Surrogate-model predictions

tetragonal GeO₂(100)/tetragonal AuI(001) interface
functional: estimated r2SCAN+rVV10
work of separation: 0.2 J/m²

tetragonal Sr₂ZnN₂(110)/wurtzite-kesterite Ag₂ZnSiS₄(010) interface
functional: estimated r2SCAN+rVV10
work of separation: 0.8 J/m²

orthorhombic ZrPtGe(001)/orthorhombic BaCu₂S₂(101) interface
functional: estimated r2SCAN+rVV10
remark: this method failed a lab check: work of separation
work of separation: 2.1 J/m²

Pm-3m YMg(100) on P4/nmm Ta2Se(001)
functional: estimated r2SCAN+rVV10
work of separation: 1.7 J/m²